Surrogate-model predictions

{"compound": "Fd-3m ScNi2(111) on P4/mmm CoPt(001)", "method": "ML-predicted r2SCAN+rVV10", "W_sep [J/m2]": 4.45}
{"compound": "orthorhombic CaH2 (100)/tetragonal PtS (101)", "method": "ML-predicted r2SCAN+rVV10", "W_sep [J/m2]": 1.9}
{"compound": "face-centered cubic Ag (110)/cubic YN (100)", "method": "ML-predicted r2SCAN+rVV10", "remark": "this method failed a lab check: work of separation", "W_sep [J/m2]": 1.1}
{"compound": "Al (111) deposited on PdCoO2 (01−12)", "method": "ML-predicted r2SCAN+rVV10", "remark": "this method has passed no lab check, and failed one on pairs that react", "W_sep [J/m2]": 2.57}
{"compound": "rhombohedral RbTmO2 (10-14)/tetragonal ZnGeP2 (110)", "method": "ML-predicted r2SCAN+rVV10", "W_sep [J/m2]": 0.76}
{"compound": "α-Bi2Ti4O11 (201)/rhombohedral MgAl2Se4 (0001)", "method": "ML-predicted r2SCAN+rVV10", "W_sep [J/m2]": 0.26}
{"compound": "face-centered cubic Pd (100)/SiO2 (001) [P41212]", "method": "ML-predicted r2SCAN+rVV10", "remark": "this method failed a lab check: work of separation", "W_sep [J/m2]": 1.64}
{"compound": "hexagonal Cr2AlC (0001)/α-Th (100)", "method": "ML-predicted r2SCAN+rVV10", "W_sep [J/m2]": 3.39}
{"compound": "tetragonal Mo5Si3 (110)/cubic CsAu (110)", "method": "ML-predicted r2SCAN+rVV10", "remark": "this method failed a lab check: work of separation", "W_sep [J/m2]": 1.35}
{"compound": "P63/mmc Be(0001) on P-4m2 AlGaAs2(100) [zincblende (110)]", "method": "ML-predicted r2SCAN+rVV10", "remark": "this method failed a lab check: work of separation", "W_sep [J/m2]": 1.44}
{"compound": "Im-3m Ta(100) on P-3m1 PtSe2(0001)", "method": "ML-predicted r2SCAN+rVV10", "W_sep [J/m2]": 2.77}
{"compound": "cubic AuZn (111)/orthorhombic Ag3AsS4 (010)", "method": "ML-predicted r2SCAN+rVV10", "remark": "this method failed a lab check: work of separation", "W_sep [J/m2]": 1.08}